Source of all values: a machine-learned model estimating the named method's output, not calculations or measurements. Some random noise has been added.

Using estimated DFT-r2SCAN, we find that the work of separation (relaxed separated slabs minus the joined interface, per unit area, with the impurity on its preferred side) for Ir (001) in contact with Al2O3 (100) (β-gallia structure) across an interface containing N impurities at 6.1e14 cm⁻² (remark: not checked against measurements) is 0.02 J/m².
We report the estimated r2SCAN+rVV10 work of separation for the TiAl (101)/HfO2 (-111) (baddeleyite structure) interface after the addition of H at a dose of 1.1e15 cm^-2 (remark: this method failed a lab check: a work of adhesion's change between two substrates) as 0.51 J/m².
The work of adhesion (energy per area to part the interface into relaxed surfaces, leaving the impurity where the energy is lower) obtained with estimated r2SCAN+rVV10 for a layer of CuPd (110) on a substrate of ZnGa2O4 (001) (spinel structure) with 4.3e14 atoms/cm² of O sandwiched between them (remark: this method failed a lab check: a work of adhesion's change between two substrates) is 0.8 J/m².
What does estimated r2SCAN+rVV10 give for the relaxed work of separation (impurity left on the energetically preferred surface) of Co (0001) in contact with WSi2 (001) (molybdenum disilicide structure) across an interface containing S impurities at 1.1e15 cm⁻² (remark: this method has passed no lab check, and failed one on pairs that react)? 1.1 J/m².
Estimated r2SCAN+rVV10 relaxed separation work for the Os (0001)/MoN (10-10) (δ-MoN structure) junction incorporating 3.9 atoms/nm² of N (remark: this method has passed no lab check, and failed one on pairs that react): 2.73 J/m².
The estimated DFT-r2SCAN value of the relaxed interfacial work of separation for the Pt (111)/ReO3 (110) (rhenium trioxide structure) boundary decorated with B at an areal density of 10.7 nm^-2 (remark: not checked against measurements) is 1.1 J/m².
The estimated r2SCAN+rVV10 functional places the work of separation for an overlayer of TiAl (101) on Hf-terminated SrHfO3 (101) (orthorhombic perovskite structure) with an amount of S equivalent to 0.40 ML at the buried interface (remark: this method failed a lab check: a work of adhesion's change between two substrates) at about 0.9 J/m².
Checked the estimated r2SCAN+rVV10 relaxed separation work (lower of the values for leaving the impurity on the film or on the substrate) for a layer of Ni (001) on a substrate of LiTaO3 (11-20) (lithium niobate structure) with 1/2 ML of H sandwiched between them (remark: this method failed a lab check: a work of adhesion's change between two substrates) and got 1.4 J/m².
The estimated DFT-r2SCAN data give the relaxed separation energy per unit area for the TiN (001)/Ti-terminated Ti3SiC2 (0001) (312 MAX structure) boundary decorated with 4.1 atoms of H per square nanometre (remark: not checked against measurements) as about 1.6 J/m².
Question: For Pd (111) bonded to Mo2C (101) (ζ-Fe2N structure) with F at a coverage of 0.14 ML in between (remark: not checked against measurements), what is the relaxed film-substrate work of separation in estimated DFT-r2SCAN? Answer: 2.2 J/m².
For a system consisting of Ga (010) bonded to TaB (111) (CrB structure) with C at a dose of 5.5e14 cm^-2 in between (remark: this method has passed no lab check, and failed one on pairs that react), the estimated r2SCAN+rVV10 relaxed adhesion energy (work per area to split the interface, minimized over which surface keeps the impurity) is about 2.0 J/m².
With estimated DFT-r2SCAN, the relaxed work of separation for Ir (001) deposited over 6.8e14 atoms/cm² of N on ZrO2 (-111) (baddeleyite structure) (remark: not checked against measurements) is about 0.64 J/m².
At the estimated r2SCAN+rVV10 level, the relaxed film-substrate work of separation for Ta (110)/C-terminated Ti3AlC (111) (antiperovskite structure) with Cl at 1/4 monolayer coverage between film and substrate (remark: this method has passed no lab check, and failed one on pairs that react) is 2.8 J/m².
The relaxed interfacial work of separation obtained with estimated DFT-r2SCAN for a layer of Os (0001) on a substrate of Pt-terminated PtCoO2 (0001) (delafossite structure) with N at a dose of 1.0e15 cm^-2 sandwiched between them (remark: not checked against measurements) is about 3.4 J/m².
The value we adopt for the estimated DFT-r2SCAN interfacial work of separation of the Rh (111)/BeAl2O4 (100) (olivine structure) stack with an amount of B equivalent to 1/2 ML between the layers (remark: not checked against measurements) is 2.3 J/m².
Next is the Pd (111)/TiO2 (101) (rutile structure) interface after the addition of 6.0e14 Mg atoms per square centimetre (remark: this method failed a lab check: a work of adhesion's change between two substrates), where estimated r2SCAN+rVV10 puts the relaxed separation work at about 2.1 J/m².
